# Surrogate-model predictions for possibly hypothetical materials (not first-principles results)

cubic silver orthoborate (Ag3BO3) (I-43m, No. 217), substitutional beryllium on the boron site (Be_B), in the growth limit that most favours this defect by ML-r2SCAN with HSE06 band edges (remark: further charges may be stable) → formation energy with Fermi level in mid gap 0.8 eV
GaSb0.75As0.25/GaSb heterojunction, strained to GaAs (001) by ML-HSE06 with spin–orbit coupling (remark: this method failed a lab check) → hole barrier from the first layer into the second -0.2 eV
GaP/In0.1875Al0.375Ga0.4375As0.75Sb0.25 heterojunction, strained to In0.125Al0.875As (001) by ML-HSE06 with spin–orbit coupling (remark: this method failed a lab check) → electron barrier from the first layer into the second 0.3 eV
orthorhombic MgCdO3 (Cmcm, No. 63), (110) face by ML-r2SCAN → adsorption energy of H by r2SCAN -1.2 eV
W69Ti31 metallic glass by ML-r2SCAN (remark: a learned potential made the glass) → formation energy 0.3 eV/atom
Zn3(AsO4)2 (C2/c), As on Zn's site by ML-HSE06 (remark: further charges may be stable) → transition level above valence band (0/-1) 3.7 eV
SrCuZn (P213), (201) surface by ML-r2SCAN+rVV10 → surface energy 0.9 J/m2
monoclinic Sb2WO8 (Cm, No. 8), neutral missing tungsten atom (V_W), W-rich limit by ML-r2SCAN → defect formation energy 14.1 eV
hexagonal SrRh2Ga3 (P6/mmm, No. 191), migration of the rhodium interstitial, path: the easiest by ML-r2SCAN on a learned potential's paths → migration barrier 0.8 eV
crystalline Nb3HfC4/a-ZrO2 interface, with 2 O/nm² at the interface by ML-r2SCAN (remark: a learned potential made the glass; this method failed a lab check) → effective work function 3.8 eV
β-Al0.25In0.25Ga1.5O3/β-Ga1.75In0.25O3 heterojunction, strained to β-Al1.5Ga0.5O3 (001) by an ML model of a dielectric-dependent hybrid with spin–orbit coupling (remark: this method failed a lab check) → electron barrier from the first layer into the second -0.2 eV
orthorhombic Gd7Ti5O20 (Pmc21, No. 26) by ML-r2SCAN → electronic permittivity by r2SCAN 5.3
CaO(100) with a CoAsS(010) overlayer by ML-r2SCAN+rVV10 with HSE06 band edges → valence offset (film less substrate) -0.2 eV
orthorhombic LiUFeBi2O8 (P21212, No. 18), (001) face, from the bulk band edges by ML-HSE06 → ionization energy 6.2 eV
monoclinic La6Sb3P2Se (C2/m, No. 12) by ML-r2SCAN+rVV10 → energy of formation -1.8 eV/atom
rhombohedral Y2V2GaAgSe3O4 (R-3m, No. 166) by ML-r2SCAN → estimated band gap 0.6 eV
amorphous 88TiO2–12TeO2 (mol%) by ML-r2SCAN+rVV10 (remark: a learned potential made the glass) → density 4.2 g/cm³
orthorhombic Au2(SeO3)2(SeO4) (Cmc21, No. 36), (010) face, from the bulk band edges by ML-r2SCAN → ionization energy 7.9 eV
In0.75Ga0.25As0.5P0.5/In0.9375Al0.0625As0.6875P0.3125 heterojunction, strained to GaAs (001) by ML-HSE06 with spin–orbit coupling (remark: this method failed a lab check) → electron barrier from the first layer into the second -0.1 eV
monoclinic Hf3TiSi4 (Pm, No. 6) by ML-r2SCAN → bulk modulus 157 GPa
amorphous SiO2–HfO2 dielectric stack incorporating a layer of Po–Dy–O with cation fractions of 50% Po and 50% Dy by ML-r2SCAN (remark: a learned potential made the glass; this method failed a lab check; the HfO2 is largely crystalline) → threshold shift -0.74 V
YRuGeH (P4/nmm), Ru and Ge on each other's sites, charge: 0 by ML-r2SCAN → energy to exchange two nearby atoms 3.4 eV
orthorhombic GaFeCo2Si2 (Pmm2, No. 25) by ML-r2SCAN → mean linear thermal expansion at 300 K 10 ppm/K
Ca3Ti2O7(100) with a MgGeN2(010) overlayer by ML-r2SCAN+rVV10 with HSE06 band edges → valence offset (film less substrate) 1.7 eV